Please note that all values here are machine-learned estimates of the indicated method's results, not actual calculations or measurements. Some random noise has been added.

Evaluating the relaxed adhesion energy (work per area to split the interface, minimized over which surface keeps the impurity) for V(110) in contact with TeO$_2$(101) (paratellurite structure) across an interface containing 12.8 atoms of Mn per square nanometre (remark: not checked against measurements) with ML-estimated DFT (r2SCAN) gives 3.4 J m⁻².
ML-estimated r2SCAN+rVV10 predicts the interfacial work of separation (both surfaces relaxed, impurity retained by the one that binds it more strongly) for the Sn(100)/ZnWO$_4$(010) (wolframite structure) interface after the addition of N at a dose of 3.3e14 cm^-2 (remark: this method failed a lab check: a work of adhesion's change between two substrates) to be 0.67 J m⁻².
For reference, the ML-estimated DFT (r2SCAN) relaxed separation work for LiTaO$_3$(10$\bar{1}$0) (lithium niobate structure) covered first with 1.18 ML of Mg and then with Au(001) (remark: not checked against measurements) is 0.4 J m⁻².
The ML-estimated DFT (r2SCAN) relaxed work of adhesion for an interface holding 2/3 ML of F between Pt(111) and MgGa$_2$O$_4$(001) (spinel structure) (remark: not checked against measurements) is 0.4 J m⁻².
What does ML-estimated r2SCAN+rVV10 give for the work of separation of NiAl(110) deposited over 2.7 atoms/nm² of B on MoB(110) (α-MoB structure) (remark: this method has passed no lab check, and failed one on pairs that react)? 3.6 J m⁻².
In the ML-estimated r2SCAN+rVV10 description of the interface between Pt(001) and MgO(110) (rock salt structure) containing an amount of Cl equivalent to 0.55 ML (remark: this method failed a lab check: a work of adhesion's change between two substrates), the film-substrate work of separation (including relaxation, with the impurity remaining on the surface where it is more stable) is about 0.9 J m⁻².
ML-estimated DFT (r2SCAN) predicts the interfacial work of separation (both surfaces relaxed, impurity retained by the one that binds it more strongly) for an interface holding P at 0.62 monolayer coverage between CuAu(101) and Nb$_2$C(01$\bar{1}$1) (anti-CdI2 structure) (remark: not checked against measurements) to be 1.2 J m⁻².
The predicted film-substrate work of separation (including relaxation, with the impurity remaining on the surface where it is more stable) for an overlayer of Pt(111) on B-terminated ReB$_2$(0001) (rhenium diboride structure) with a sheet density of 3.9e14 B atoms per cm² at the buried interface (remark: this method has passed no lab check, and failed one on pairs that react), using ML-estimated r2SCAN+rVV10, is 2.5 J m⁻².
Evaluating the interfacial work of separation (both surfaces relaxed, impurity retained by the one that binds it more strongly) for an overlayer of TiAl(101) on BeAl$_2$O$_4$(101) (olivine structure) with Al impurities at 4.4e14 cm⁻² at the buried interface (remark: this method failed a lab check: a work of adhesion's change between two substrates) with ML-estimated r2SCAN+rVV10 gives 1.67 J m⁻².
In the case of the Bi(0001)/Ta-terminated TaB$_2$(0001) (aluminium diboride structure) interface with 8.9 atoms of C per square nanometre (remark: this method has passed no lab check, and failed one on pairs that react), the relaxed work of adhesion from ML-estimated r2SCAN+rVV10 is 0.9 J m⁻².
